At the ML-r²SCAN level, Zn₃Ir₁₈Os₃W₁₇ (202̄1) (P6/mmm, no. 191) shows an E_surf of 3.12 J/m2.
According to ML-r²SCAN, SrGaAlSiO₆ (P2₁/c, no. 14) has an estimated VBM–CBM gap of 4.68 eV.
At the ML-r2SCAN+rVV10 with HSE06 band edges level, Ru(0001) on LiNbO3(11−20) (lithium niobate structure) shows a φBn of 1.24 eV.
At the ML model of a learned potential level, amorphous Ge26Se49Te25 shows a density of 4.41 g/cm^3.